# Learned estimates of DFT results for real and hypothetical materials

Calculations on TaCdCaN3 in Cc, monoclinic with ML-hybrid DFT (HSE06) yield a static k value of 11.

Calculations on K2RbAlF6 in Fm-3m with ML-DFT (r2SCAN) yield a static k value of 7.

Calculations on Al24Ga7FeN32 in P1, triclinic with ML-DFT (r2SCAN) yield a static k value of 9.

With ML-DFT (r2SCAN), we obtain for TaK2SbO6 in Fm-3m, cubic a static k value of 21.

With ML-DFT (r2SCAN), we obtain for Bi5TiNbWO15 in Cc a static k value of 66.

Calculations on Al8MgSiSb4P6 in P2_1/c, monoclinic with ML-r2SCAN and r2SCAN+rVV10 yield a static k value of 11.

With ML-DFT (r2SCAN), we obtain for MgSe in F-43m a static k value of 7.

With ML-r2SCAN+U, with HSE06's ε∞, we obtain for MnNi2GeO6 in Pna2_1, orthorhombic a static k value of 12.

Calculations on GaRbP4O12 in C2/m, monoclinic with ML-DFT (r2SCAN) yield a static k value of 5.8.

Calculations on Bi2WO10Te2 in C2/c, monoclinic with ML-r2SCAN and r2SCAN+rVV10 yield a static k value of 29.

With ML-hybrid DFT (HSE06), we obtain for CuSnB2O6 in P-1, triclinic a static k value of 8.

With ML-r2SCAN+U and HSE06, we obtain for Fe2O(AsO4) in C2/c a static k value of 17.